Machine-learning estimates for materials that may not exist (not first-principles results).

| crystal | symmetry | system | functional | remark | result |
|---|---|---|---|---|---|
| Zn$_3$Fe$_4$Co$_8$B$_3$C$_3$(20$\bar{1}$) surface | #12 | - | ML-r²SCAN | - | WF 4.7 eV |
| silicon carbide | #156 | Al dopant on a C site | ML-r2SCAN with HSE06 band edges | further charges may be stable | (0/1+) donor level above the valence band 1.4 eV |
| glassy silicon strontium oxide (Si$_{0.97}$Sr$_{0.03}$O$_{1.97}$) | - | - | ML-r²SCAN | a learned potential made the glass | energy of formation -2.9 eV/atom |
| barium nickelate | #194 | La dopant on a Ba site | ML-r2SCAN with HSE06 band edges | further charges may be stable | (0/1+) donor level above the valence band 2.4 eV |